These calculated values have been blurred a little, so none is exact

Q: What does approximate r2SCAN give for substitutional F on the O sublattice diffusing with a O vacancy in charge state +3 in rock-salt MgO (remark: The guest and the vacancy have formal charges of one sign, so they may repel, and be kept together only by the definition)?
A: The energy barrier for diffusion (excluding formation) (in all three dimensions) is 1.33 eV.

Q: What does approximate r2SCAN give for the +4 state of interstitial Ta atoms in ZnS (zinc-blende, unpaired electrons: 1) (remark: In r2SCAN a form with the displaced host atom further from the guest, or the host further rearranged, lies up to 0.2 eV below the lowest compact form)?
A: The activation energy for migration (in all three dimensions) is 0.95 eV.

Q: What does approximate HSE06 give for Ga migration by the vacancy mechanism in C (space group Fd-3m) (diamond-cubic, on C's site, paired with a vacancy of C, charge -2, unpaired electrons: 1) (remark: r2SCAN's barrier changed by -0.39 eV from the smaller supercell to the larger, so it may not be converged in the cell's size)?
A: The rate-limiting migration barrier (in all three dimensions) is 8.61 eV.

Q: What does approximate r2SCAN give for mobile interstitial K in charge state +1 in CdTe (space group F-43m) (zinc-blende)?
A: The diffusion barrier (in all three dimensions) is 1.01 eV.

Q: What does approximate r2SCAN give for Cu in interstitial configuration [+1] in rhombohedral LaAlO3?
A: The hopping barrier for long-range diffusion (in all three dimensions) is 1.12 eV.

Q: What does approximate HSE06 give for Co(i)(+3) in YF3 (orthorhombic) (remark: At the highest saddle the closed shell isn't the lowest electronic state; If the spin changes on the way, to 4 unpaired electrons, the barrier in r2SCAN could be as low as 2.11 eV; If the spin changes on the way, to 4 unpaired electrons, the barrier in HSE06 could be as low as 1.87 eV; If the spin changes on the way, to 2 unpaired electrons, the barrier in r2SCAN in the smaller cell could be as low as 2.62 eV)?
A: The hopping barrier for long-range diffusion (along [0 1 0]) is 2.89 eV.

Q: What does approximate r2SCAN give for N(i) carrying total charge +1 in zinc-blende BAs?
A: The energy barrier for diffusion (excluding formation) (in all three dimensions) is 1 eV.

Q: What does approximate r2SCAN give for the C interstitial with charge +4 in HfO2 (space group P21/c) (monoclinic)?
A: The migration barrier (along [0 0 1]) is 0.9 eV.

Q: What does approximate r2SCAN give for interstitially diffusing Ca [+2] in Si3N4 (β-phase)?
A: The migration barrier (along [0 0 1]) is 0.56 eV.

Q: What does approximate r2SCAN give for migration of interstitial F in GeO2 (space group P42/mnm) (rutile, charge +1)?
A: The migration energy (along [1 -1 0]) is 1.52 eV.

Task: estimate the approximate r2SCAN result for S hopping via vacancies in GaAs (space group F-43m) (zinc-blende, on As's site, paired with a vacancy of As, charge -2).
Answer: migration barrier (in all three dimensions) 3.62 eV

Q: What does approximate r2SCAN give for Br atom at an interstitial site in the +1 charge state in bulk 2H-WS2?
A: The kinetic barrier to long-range diffusion (within the (0 0 1) plane) is 0.47 eV.

Task: estimate the approximate r2SCAN result for As(Te) diffusing via V(Te), q = +1 in zinc-blende ZnTe.
Answer: migration barrier (in all three dimensions) 2.34 eV

Q: What does approximate HSE06 give for interstitial Ni [0] in SiC (4H)?
A: The hopping barrier for long-range diffusion (within the (0 0 1) plane) is 1.87 eV.